Estimates for ideal, clean interfaces

Formula	Method	Remark	Work per unit area to separate the interface into two free surfaces [J/m2]
orthorhombic FeSe2(010) grown on marcasite-type OsSb2(010)	ML-estimated r²SCAN+rVV10	-	0.77
foordite SnNb2O6(100) grown on hexagonal WS2(0001)	ML-estimated r²SCAN+rVV10	-	0.22
P63/mmc Ti(10-10) on P6/mmm MgB2(10-10)	ML-estimated r²SCAN+rVV10	-	5.91
P-3m1 SiTe2(0001) on I41/a CaZnF4(112)	ML-estimated r²SCAN+rVV10	this method failed a lab check: work of separation	0.27
cubic ScPt3(111) grown on tetragonal ZnF2(101)	ML-estimated r²SCAN+rVV10	this method failed a lab check: work of separation	1.35
cubic Ge(110) grown on monoclinic BiO2(111)	ML-estimated r²SCAN+rVV10	-	2.78
tetragonal Sr2Nb5O9(001) grown on rock-salt KF(100)	ML-estimated r²SCAN+rVV10	this method failed a lab check: work of separation	0.78
orthorhombic BaAg2(121) grown on δ-NbN(100)	ML-estimated r²SCAN+rVV10	-	1.16
Fd-3m ZnRh2O4(110) on P-43n Ag3PO4(110)	ML-estimated r²SCAN+rVV10	-	1.62
hexagonal Re(10-10) grown on tetragonal BaTe3(100)	ML-estimated r²SCAN+rVV10	this method failed a lab check: work of separation	2.4
Pnma CuSbS2(100) on I-42d AgAlTe2(110)	ML-estimated r²SCAN+rVV10	-	0.36
cubic Fe(110) grown on c-BN(100)	ML-estimated r²SCAN+rVV10	this method failed a lab check: work of separation	3.45